According to ML-r2SCAN, DyIn3Mg (space group I-4m2) has a plasma frequency of 4.23 eV.
According to ML-r2SCAN, AcNaO6Os (space group P312) has a formation energy of -1.97 eV per atom.
At the ML-r2SCAN level, AsMg6N3 (space group Ia-3) shows a bulk modulus of 94 GPa.
At the ML-r2SCAN level, AsBa3O4RuSc (space group I4mm) shows a formation energy of -2.56 eV per atom.
At the ML-r2SCAN level, Mo2NTi(1 0 1) surface (space group C222_1) shows a surface energy of 2.59 J/m².
At the ML-r2SCAN with HSE06 band edges level, Ti2Ga3 on ZnS(110) (remark: this method failed a lab check) shows an electron barrier of 1.25 eV.
At the ML-HSE06 level, MgCd2Sb6 (space group P2/c) shows a predicted band gap of 0.72 eV.
At the ML-r2SCAN+rVV10 level, TbHg(110) [Pm-3m] deposited on WSe2(0001) [P6_3/mmc] (remark: this method failed a lab check) shows a work of separation of 0.80 J/m².
At the ML-HSE06 + spin-orbit coupling level, the Al0.375Ga0.625As0.9375P0.0625/AlAs heterojunction (substrate: GaAs(001)) (remark: this method failed a lab check) shows a hole barrier from the first layer into the second of 0.35 eV.
At the ML-r2SCAN level, Na5PuO6 (space group C2/m) (remark: without LO-TO splitting) shows a highest zone-center phonon of 666 cm⁻¹.
According to ML-r2SCAN+rVV10, CuK4O2RbSe(1 0 1) surface (space group P4/mmm) has an ionization energy of 1.82 eV.
At the ML-r2SCAN level, amorphous SiO2/HfO2 with an oxide layer of 75% Li and 25% La (remark: a learned potential made the glass; this method failed a lab check; the HfO2 is largely crystalline) shows a threshold shift of -0.836 V.
At the ML-r2SCAN level, As8Ca4CsFe8Li2P4 (space group P-1) shows a formation energy of -0.66 eV per atom.
According to ML-r2SCAN, FeTi4V(1 3 1) surface (space group C2/m) has a work function of 4.26 eV.
According to ML-r2SCAN+U, O4SrV2 (space group P-1) has a bulk modulus of 123 GPa.
At the ML-r2SCAN+rVV10 level, the (021) surface of CaY2Ge4O12 (space group Cmme) shows an ionization energy of 6.50 eV.
At the ML-r2SCAN level, amorphous Zr64Fe36 oxide (remark: a learned potential made the glass) shows a static dielectric constant of 21.5.
According to ML-r2SCAN+rVV10, CrISe (space group P6_3mc) has a predicted band gap of 0.93 eV.
According to ML-r2SCAN+rVV10, glassy 29.9Nb2O5·57.1HfO2·13MgO (remark: a learned potential made the glass) has a density of 6.45 g/cm³.
According to ML-r2SCAN+rVV10, Ag2CuGeSe4 (space group I-42m) has a bulk modulus of 63 GPa.
According to ML-r2SCAN+rVV10 with HSE06 band edges, CdP2(100) [Pna2_1] with a CaZn2P2(0001) [P-3m1] overlayer, coincidence cell 2 has a valence offset (film less substrate) of 0.43 eV.
At the ML-r2SCAN+rVV10 level, glassy 70.8Al2O3·17.9Ga2O3·11.3WO3 (remark: a learned potential made the glass) shows a density of 3.96 g/cm³.
According to ML-r2SCAN+U, FeMo3Na2O8(10-10) surface (space group P6_3mc) (from the bulk band edges) has an ionization energy of 4.51 eV.
At the ML-HSE06 level, Li(Cd) in Cd3MgTe4 (space group P-43m) (remark: further charges may be stable) shows a transition level above valence band (0/-1) of 0.11 eV.
At the ML-r2SCAN+rVV10 level, glassy Ge32Sb42Te26 (remark: a learned potential made the glass) shows a density of 5.81 g/cm³.
At the ML-HSE06 level, NaCaAgBi4Se8 (space group R-3m) shows a predicted band gap of 1.17 eV.
At the ML-r2SCAN+rVV10 level, Al2CsRbSe4(1 0 -2) surface (space group P1) shows a surface energy of 0.32 J/m².
According to ML-r2SCAN, O2Ti(1 0 0) surface (space group I4_1/amd) has a surface energy of 0.82 J/m².
At the ML-r2SCAN level, O8Sn3Zn2(0 0 1) surface (space group C2/m) (from the bulk band edges) shows an ionization energy of 7.46 eV.
According to ML-r2SCAN, Au5PdY6 (space group Cmmm) has a mean linear thermal expansion at 300 K of 13.2 ppm/K.
According to ML-r2SCAN, a neutral Ge vacancy in Gd3AlGe (space group Pm-3m) (Ge-rich) has a formation energy of 2.86 eV.
At the ML-r2SCAN with HSE06 band edges level, Li(Ca) in Ca2O7V2 (space group C2/m) (remark: further charges may be stable) shows a transition level above valence band (0/-1) of 1.20 eV.